ML estimates.

| compound | symmetry | method | predicted bandgap energy [eV] |
|---|---|---|---|
| TlGaO3 | Cmc21 | ML-HSE06 | 1.75 |
| tetragonal AgAlF$_6$ | No. 84 | ML-HSE06 | 3.08 |
| orthorhombic Cs$_2$AgSb | No. 63 | ML-HSE06 | 1.67 |
| orthorhombic CuPt$_2$Ir$_3$ | No. 44 | ML-HSE06 | 0.00 |
| triclinic La$_2$AlOsO$_8$ | No. 2 | ML-HSE06 | 1.48 |
| cubic CsBi(SO$_3$)$_2$ | No. 221 | ML-HSE06 | 4.09 |
| triclinic CsGaBr$_4$ | No. 2 | ML-HSE06 | 4.72 |
| Na2SrBr4 | Imma | ML-HSE06 | 5.47 |
| Na3LiZn4P4 | C2/c | ML-HSE06 | 1.80 |
| orthorhombic AgZnSeBr | No. 29 | ML-HSE06 | 2.35 |
| Sr3Ni2Sn4 | C2/m | ML-HSE06 | 0.00 |
| Mg3Ga2Se6 | P3m1 | ML-HSE06 | 1.11 |
| monoclinic YBi$_3$O$_6$ | No. 4 | ML-HSE06 | 3.31 |
| CsNO3 | Pnma | ML-HSE06+D3 | 5.48 |
| orthorhombic TlV$_2$S$_4$ | No. 44 | ML-HSE06 | 0.87 |
| monoclinic C$_8$H$_9$NO$_3$ | No. 3 | ML-HSE06 | 4.23 |
| BaBr2KrF6 | R32 | ML-HSE06 | 3.32 |
| Cs4Mg3Cl10 | I4/mmm | ML-HSE06 | 6.00 |
| orthorhombic K$_2$VSbSe$_2$S$_3$ | No. 40 | ML-HSE06 | 2.30 |
| trigonal CaSc$_8$ | No. 164 | ML-HSE06 | 0.00 |
| tetragonal YTaRh$_2$Sb$_2$ | No. 77 | ML-G₀W₀@HSE06 with spin-orbit coupling | 1.08 |
| triclinic C$_{14}$H$_{10}$O$_2$N$_4$ | No. 2 | ML-HSE06 | 3.22 |
| rhombohedral Ba$_5$Se$_2$S$_2$O | No. 166 | ML-DD-RSH-CAM with spin-orbit coupling | 3.68 |
| cubic Tl$_9$Ga$_2$O$_7$ | No. 198 | ML-HSE06 | 1.47 |